Neural-network predictions for real and hypothetical materials (not calculations)

Compound	Space group	Case	Theory	Median phonon MFP for thermal transport [nm]
monoclinic Br2 Cu3 O6 Te2	No. 12	at 300 K	ML-r2SCAN+rVV10	15.3
orthorhombic Ba3 Ni1 O9 Sb2	No. 33	at 300 K	ML-r2SCAN+U	19.9